Machine-learning estimates, not calculations

Crystal & Space group & System & Method & Remark & Result \\
\hline
monoclinic HfO2 & P21/c & single Fe atom replacing Hf adjacent to Nb at a site normally held by Hf & ML-estimated HSE06 & shallow levels aren't counted & -1/-2 charge-state transition energy above the VBM 4.29 eV \\
bixbyite In2O3 & - & vacancy of In next to interstitial Li & ML-predicted HSE06 & shallow levels aren't counted & (+2/+1) level measured from the valence band maximum 0.44 eV \\
3C-SiC & - & C_Si-Co_i pair & estimated HSE06 & shallow levels aren't counted & transition level above valence band (+2/+1) 1.16 eV \\
hexagonal GaN & - & interstitial vanadium paired with a manganese dopant on a gallium site & ML-predicted HSE & shallow levels aren't counted & transition level above valence band (+3/+2) 0.28 eV \\
alpha-Al2O3 & - & nearest-neighbor pair of interstitial Li and Ge replacing an Al atom & surrogate HSE06 & shallow levels aren't counted & transition level above valence band (0/-1) 7.1 eV \\
monoclinic ZrO2 & P21/c & B at a site normally held by Zr next to a vacant O site & ML-HSE06 & shallow levels aren't counted & ε(-2/-3) above the valence band maximum 5.06 eV \\
HfZrO4 & Pc & nearest-neighbor pair of a hydrogen atom at an interstitial site and manganese replacing a hafnium atom, an ordered alloy & surrogate HSE06 & shallow levels aren't counted & transition level for -1/-2 relative to the VBM 4.38 eV \\
bulk 2H-MoS2 & - & substitutional B on the Mo site and substitutional Sn on the Mo site side by side & ML-predicted HSE06 & shallow levels aren't counted & (-1/-2) level measured from the valence band maximum 0.58 eV \\
beta-Ga2O3 & C2/m & Ga at an interstitial site directly beside Mo at a site normally held by Ga & ML-predicted HSE06 & shallow levels aren't counted & (+2/+1) level measured from the valence band maximum 3.64 eV \\